Estimates, from a fitted model

Table. ML-estimated highest phonon frequency [cm-1].
Ca2MnSO6 1118
Nd₃DyB₃H₂₁ 2234
LaSn₁₂Ru₄ 230
LiTb₃H₁₀ 1538
Na₂PtN₂ 806
AuSbO₄ 775
GdCo₃(BS₃)₄ 873
Cd₃Ga₂Te₅Se 219
PdSmO₂ 608
Co₂CO₄ 1453
CaTi₄Co₃Se₁₂ 304
GaBTe₃ 751
tetragonal IrCCl₂O (P4₂/m) 1746
orthorhombic Hf₃Al₀.₂₅Ga₀.₇₅N (Cmcm) 548
Sm3B2C3 1202
I₃N 793
Cs₉K₆In₃As₆P₂ 262
CaCd₃In₂WO₁₀ 754
BaLi4Hf2Be2N6 937
Mo₄.₈₅Ta₀.₁₅As₄ 325
Ba₂Pt₃O₈ 629
B10Zn6O21 1123
AlGeSe 411
Ho₂I₃ 179
TlGeCl₃ 308
Sr₂GaSbO₆ 795
Cs₆Pt₅Pb₂F₃₀ 603
LaBiS2O0.63F0.37 447
Tb₃Nb₄S₈O₄ 615
Sr₄GaF₁₁ 485
Cs₅ReCl₉ 291
Si₂TeO₄F₄ 1029